At the ML-r2SCAN meta-GGA level, the (201) surface of NiRhZn4 (space group C2/m) shows a specific surface energy of 1.42 J/m².
At the ML-r2SCAN meta-GGA level, the point defect V<sub>Cu</sub> (q = 0) in BCuO<sub>2</sub>S<sub>4</sub> (space group C2/c) (Cu-rich growth conditions) shows a formation energy E<sub>f</sub> of 1.37 eV.
According to ML-r2SCAN with HSE06 band edges, interstitial Hf in Al2HfO5 (space group Pnnm) (remark: further charges may be stable) has an acceptor ionization energy (-/0) of 5.55 eV.
At the ML-r2SCAN meta-GGA level, a CaRe<sub>4</sub>Zr(0 1 0) slab (space group P2<sub>1</sub>/c) shows a specific surface energy of 2.13 J/m².
According to ML-r2SCAN meta-GGA, NbO<sub>4</sub>Y (space group P2/c) (remark: without LO-TO splitting) has a highest-frequency Γ mode without LO–TO splitting of 802 cm⁻¹.
At the ML-r2SCAN meta-GGA level, the (11-1) surface of Dy2ScAlO6 (space group P21/c) shows a specific surface energy of 1.61 J/m².
According to ML-r2SCAN+rVV10, orthorhombic CrSBr(001) deposited on hexagonal BaNiO3(10-10) (remark: this method failed a lab check) has a work of separation of 0.28 J/m².
According to ML-r2SCAN+rVV10, a FeO<sub>6</sub>Pa<sub>2</sub>(0 0 1) slab (space group P-1) has an ionization energy of 4.45 eV.
According to ML-HSE06 hybrid DFT, the point defect Ni<sub>Mg</sub> in BrCl<sub>3</sub>Mg<sub>2</sub> (space group R-3m) (remark: further charges may be stable) has an acceptor ionization energy (-/0) of 4.56 eV.
At the ML-r2SCAN meta-GGA level, MoNa<sub>4</sub>S<sub>3</sub>Se (space group P-1) shows a shear modulus G of 12.2 GPa.
According to ML-r2SCAN, quasi-harmonic to first order, HfZr3Ta6Zn2 (space group P3m1) has a r²SCAN orientation-averaged coefficient of linear thermal expansion at 300 K of 7.2 ppm/°C.
At the ML-r2SCAN+rVV10 level, Pmc2<sub>1</sub> InGaN<sub>2</sub>(100) [wurtzite (11-20)]/Pm-3m SrTiO<sub>3</sub>(100), coincidence cell 2 (remark: this method failed a lab check) shows a work of separation of 2.63 J/m².